# Approximate values from a learned model (not simulated directly)

Calculations on substitutional indium on the bismuth site (InBi) in cubic YPdBi (F-43m) with ML-hybrid DFT (HSE06) (remark: further charges may be stable) yield a transition level ε(0/+1) measured down from the CBM of 0.5 eV. With ML-r²SCAN with HSE06 band edges, we obtain for substitutional aluminum on the arsenic site (AlAs) in monoclinic Ti2Ir2BiAs (Pm) (remark: further charges may be stable) a transition level ε(0/+1) measured down from the CBM of 1.2 eV. With ML-r²SCAN with HSE06 band edges, we obtain for substitutional aluminum on the zinc site (AlZn) in tetragonal ZnBeGe2N4 (I-4) (remark: further charges may be stable) a transition level ε(0/+1) measured down from the CBM of 0.0 eV. Calculations on Sb on Sn's site in SnS2 (P63mc) with ML-hybrid DFT (HSE06) (remark: further charges may be stable) yield a transition level ε(0/+1) measured down from the CBM of 0.7 eV. With ML-r²SCAN with HSE06 band edges, we obtain for substitutional chromium on the magnesium site (CrMg) in tetragonal MgSiAs2 (I-42d) (remark: further charges may be stable) a transition level ε(0/+1) measured down from the CBM of 1.5 eV. Calculations on a tellurium-on-beryllium antisite (TeBe) in orthorhombic HgBe3Te4 (Pmn21) with ML-hybrid DFT (HSE06) (remark: further charges may be stable) yield a transition level ε(0/+1) measured down from the CBM of 1.8 eV. With ML-hybrid DFT (HSE06), we obtain for a vacancy on the tungsten sublattice (VW) in trigonal W2Se3O (P3m1) (remark: further charges may be stable) a transition level ε(0/+1) measured down from the CBM of 1.2 eV. With ML-hybrid DFT (HSE06), we obtain for substitutional aluminum on the beryllium site (AlBe) in tetragonal Cd3BeTe4 (I-42m) (remark: further charges may be stable) a transition level ε(0/+1) measured down from the CBM of 0.0 eV. Calculations on a native sodium interstitial (Na_i) in rhombohedral NaLaS2 (R-3m) with ML-r²SCAN+rVV10 with HSE06 band edges (remark: further charges may be stable) yield a transition level ε(0/+1) measured down from the CBM of 0.1 eV. Calculations on substitutional fluorine on the selenium site (FSe) in orthorhombic Cd4TeSe3 (Pmm2) with ML-hybrid DFT (HSE06) (remark: further charges may be stable) yield a transition level ε(0/+1) measured down from the CBM of 0.0 eV. Calculations on substitutional carbon on the arsenic site (CAs) in cubic TaRuAs (F-43m) with ML-DD-RSH-CAM (remark: further charges may be stable) yield a transition level ε(0/+1) measured down from the CBM of 1.0 eV. With ML-DD-RSH-CAM, we obtain for a native sodium interstitial (Na_i) in rhombohedral Na4BaP2 (R-3m) (remark: further charges may be stable) a transition level ε(0/+1) measured down from the CBM of 0.1 eV.